Estimates from a network trained on simulations for materials that may not exist (not first-principles results):

We ran ML-r2SCAN meta-GGA on LiK₃P₂O₇ (space group No. 20) and found that its CBM effective mass is 0.54 mₑ.
We ran ML-r2SCAN+rVV10 on MgSr₂Se₃ (space group No. 71) and found that its CBM effective mass is 0.39 mₑ.
When NaPrSnO4 (space group P4/nmm) is calculated with ML-r2SCAN meta-GGA, the CBM effective mass is 0.42 mₑ.
We ran ML-r2SCAN meta-GGA on Mn2Si13C11N4 (space group Cmc21) and found that its CBM effective mass is 1.57 mₑ.
We ran ML-r2SCAN+rVV10 on CaSr₂Sb₂ (space group No. 72) and found that its CBM effective mass is 0.51 mₑ.
When MgI₂ (space group No. 186) is calculated with ML-r2SCAN+rVV10, without spin-orbit coupling, over all directions, the CBM effective mass is 0.54 mₑ.
When SnK₂Cl₃F (space group No. 9) is calculated with ML-r2SCAN meta-GGA, the CBM effective mass is 0.96 mₑ.
We ran ML-r2SCAN+rVV10 on C₂₇Ca₂₉NiO₆S (space group No. 1) and found that its CBM effective mass is 2.47 mₑ.
We ran ML-r2SCAN+rVV10 on NbCsCl₆ (space group No. 115) and found that its CBM effective mass is 3.6 mₑ.
We ran ML-r2SCAN meta-GGA on SrNaC₃O₃N₃ (space group No. 143) and found that its CBM effective mass is 2.20 mₑ.
When C₁₃H₁₃BrP₄O (space group No. 2) is calculated with ML-r2SCAN+rVV10, the CBM effective mass is 5.2 mₑ.
We ran ML-r2SCAN meta-GGA on Pt₂Al₂SrO₈ (space group No. 14) and found that its CBM effective mass is 3.2 mₑ.
When K4BN2Cl (space group Pm) is calculated with ML-r2SCAN meta-GGA, the CBM effective mass is 0.48 mₑ.
We ran ML-r2SCAN meta-GGA on Al₄SrSb₂O₁₂ (space group No. 87) and found that its CBM effective mass is 0.45 mₑ.
When MoCo₉Tl₉Cl₂₄F₆ (space group No. 12) is calculated with ML-r2SCAN+U+rVV10, the CBM effective mass is 20.5 mₑ.
When C₈H₇O₉Tb (space group No. 4) is calculated with ML-r2SCAN+rVV10, the CBM effective mass is 5.1 mₑ.
When Zn₂GeS₄ (space group No. 121) is calculated with ML-r2SCAN meta-GGA, the CBM effective mass is 0.41 mₑ.
We ran ML-r2SCAN meta-GGA on BaY2Mo4O16 (space group C2/c) and found that its CBM effective mass is 6.8 mₑ.
We ran ML-r2SCAN+rVV10 on Ca₂NI (space group No. 166) and found that its CBM effective mass is 0.57 mₑ.
We ran ML-r2SCAN meta-GGA on VYBa₂O₆ (space group No. 225) and found that its CBM effective mass is 0.96 mₑ.
When Rh₂K₃SiSe₆ (space group No. 12) is calculated with ML-r2SCAN meta-GGA, the CBM effective mass is 1.31 mₑ.
When TaAu₂CuSe₄ (space group No. 111) is calculated with ML-r2SCAN+rVV10, the CBM effective mass is 0.33 mₑ.
We ran ML-r2SCAN meta-GGA on ZnRa₂TeO₆ (space group No. 71) and found that its CBM effective mass is 0.253 mₑ.
We ran ML-r2SCAN meta-GGA on Al₂SrO₄ (space group No. 5) and found that its CBM effective mass is 0.45 mₑ.